Surrogate-model predictions

With ML-estimated r²SCAN+rVV10, we obtain for an Au(001)/HfSi(210) stack (remark: this method has passed no lab check, and failed one on pairs that react) a work of separation of 2.75 J/m^2. With ML-estimated r²SCAN+rVV10, we obtain for hexagonal ZrNi₃(101̄0) grown on tetragonal CoSn₂(100) a work of separation of 2.66 J/m^2. With ML-estimated r²SCAN+rVV10, we obtain for cubic MgAg(100) grown on hexagonal Nb₃Te₄(101̄0) a work of separation of 1.09 J/m^2. Calculations on I-42m V3S(101) on P63/mmc Ti2AlN(0001) with ML-estimated r²SCAN+rVV10 yield a work of separation of 3.96 J/m^2. Calculations on cubic NiAl(110) grown on tetragonal LaOF(101) with ML-estimated r²SCAN+rVV10 (remark: this method failed a lab check: work of separation) yield a work of separation of 0.99 J/m^2. Calculations on a Nb(110)/Ta-terminated ε-TaN-type TaN(0001) stack with ML-estimated r²SCAN+rVV10 (remark: this method has passed no lab check, and failed one on pairs that react) yield a work of separation of 5.37 J/m^2. With ML-estimated r²SCAN+rVV10, we obtain for P6/mmm LaCu2(10-11) on P6/mmm ScB2(0001) a work of separation of 4.36 J/m^2. Calculations on P63/mmc TiSe(10-10) on Pm-3m LaSn3(100) with ML-estimated r²SCAN+rVV10 yield a work of separation of 1.05 J/m^2. Calculations on rock-salt LiI(100) grown on orthorhombic SrCaGe(001) with ML-estimated r²SCAN+rVV10 yield a work of separation of 0.62 J/m^2. Calculations on Fm-3m ZrN(100) on P-4m2 InGaSb2(001) [zincblende (100)] with ML-estimated r²SCAN+rVV10 (remark: this method failed a lab check: work of separation) yield a work of separation of 1.39 J/m^2. Calculations on anti-PbCl2-type Cs₂S(001) grown on rhombohedral KTbS₂(101̄4) with ML-estimated r²SCAN+rVV10 yield a work of separation of 0.4 J/m^2. With ML-estimated r²SCAN+rVV10, we obtain for Immm Rb2PtS2(001) on P4/nmm BaHBr(001) a work of separation of 0.22 J/m^2.